Values estimated by a neural network

With an ML model of the study of a defect (r2SCAN, against HSE06's band edges), we obtain for H at an interstitial site in Al2Cu2S3Te (space group C2, monoclinic) (remark: further charges may be stable) a defect formation energy (DFE) with EF at the center of the band gap, under defect-favoring growth conditions of 1.65 eV.

With ML-r2SCAN, we obtain for Be12Ni2PtAu (space group P4/mmm) a shear modulus of 91 GPa.

With ML-r2SCAN, we obtain for VNi2Ga on ZnSe(110) an interfacial energy σ of 0.86 J/m².

Calculations on a (100) slab of Al10BaNi4Zn8 (space group P2/c, monoclinic) with ML-r2SCAN yield an E_surf of 1.02 J/m².

With ML-r2SCAN, we obtain for Ba2La3Si7 (space group Cmcm, orthorhombic) an E_form of -0.64 eV/atom.

With an ML model of the study of adsorption in HSE06+D4 (starting from r2SCAN+rVV10's structures), we obtain for a (100) slab of Mo2O8RbSm (space group P4/nnc, tetragonal) a ΔE_O* (HSE06+D4) of 3.59 eV.

With ML-r2SCAN, we obtain for Au10La17Mo2Tl2 (space group Immm, orthorhombic) an E_form of -0.59 eV/atom.

With ML-r2SCAN, we obtain for Cu3Sc5 (space group P4/mmm, tetragonal) an estimated band gap of 0.00 eV.

With ML-r2SCAN+rVV10, we obtain for non-crystalline HfO2-TiO2-Ta2O5 (molar ratio 80:17.4:2.6) (remark: a learned potential made the glass) a volumetric mass density of 8.58 g/cm3.

Calculations on Mg5P4Rb2 (space group Cmcm, orthorhombic) with ML-r2SCAN yield a bulk modulus B of 39.5 GPa.

Calculations on Ag4Na3P6S2 (space group P2_1/c, monoclinic) with ML-r2SCAN+rVV10 yield an estimated band gap of 0.73 eV.

With ML-r2SCAN+rVV10, we obtain for kesterite CZTS(100) with a tetragonal Rb2HgO2(001) overlayer (remark: this method failed a lab check) a work of separation of 0.25 J/m².